Surrogate-model predictions

According to ML-estimated HSE06, the Na_Al-H_i complex in α-Al2O3 (remark: shallow levels aren't counted) has a (0/-1) level measured from the valence band maximum of 1.19 eV.
At the ML-estimated HSE06 level, Ga on the O sublattice as a nearest neighbour of La occupying one Zn site in wurtzite ZnO [P63mc] (remark: shallow levels aren't counted) shows a transition level above valence band (+2/0) of 1.33 eV.
At the surrogate HSE06 level, the 1NN complex of the Ga_W substitutional defect with Re at a site normally held by W in 2H-WSe2 (remark: shallow levels aren't counted) shows a 0/-1 level relative to the VBM of 0.18 eV.
At the ML-predicted HSE06 level, the nearest-neighbour configuration of the Ge-on-Si substitution and Ag on the C sublattice in 4H-SiC (remark: shallow levels aren't counted) shows a -1/-2 level, VBM-referenced of 2.22 eV.
According to surrogate HSE06, the 1NN complex of the Ge-on-Zr substitution with a single Co interstitial in baddeleyite (ZrO2) has a fixed-charge binding energy for Ge_Zr(0) + Co_i(+2) → Ge_Zr–Co_i(+2) of 0.61 eV.
At the estimated r2SCAN level, interstitially diffusing Ta [+1] in BeO [P63mc] (wurtzite) shows a long-range migration barrier of 1.97 eV.
At the ML-estimated r2SCAN level, Mo(In) diffusing via V(In), q = -2 in In2O3 [Ia-3] (bixbyite) shows an energy barrier for diffusion (excluding formation) of 2.98 eV.
At the ML-estimated HSE06 level, substitutional arsenic on the oxygen sublattice paired with a boron atom occupying an aluminum site in rhombohedral LaAlO3 [R-3c] (remark: shallow levels aren't counted) shows a ε(0/-1) − E_V of 2.61 eV.
According to estimated HSE06, the In_Al-P_Al pair in zinc-blende AlAs [F-43m] (remark: shallow levels aren't counted) has a thermodynamic charge transition level (+2/+1) from the valence band of 1.11 eV.
At the ML-estimated HSE06 level, Hf on Sc's site next to interstitial vanadium (V, which isn't a vacancy) in cubic Sc2O3 [Ia-3] (remark: shallow levels aren't counted) shows a transition level above valence band (+4/+3) of 2.13 eV.
At the ML-estimated HSE06 level, the Pd_Si-Zr_Si pair in diamond cubic Si [Fd-3m] shows a binding energy (positive if they attract) (Pd_Si(-1) + Zr_Si(0) → Pd_Si–Zr_Si(-1)) of 0.52 eV.
According to ML-predicted HSE06, As_O bound to a nearest-neighbour O vacancy in the -1 charge state in HfO2 (monoclinic) has a migration enthalpy of 3.38 eV.